Surrogate-model predictions

Cs (110)/RuO₂ (110) stack; ML-r²SCAN+rVV10; W_sep 1.51 J/m²
AgYTe₂ (100)/BaGeF₆ (01-12) stack; ML-r²SCAN+rVV10; W_sep 0.7 J/m²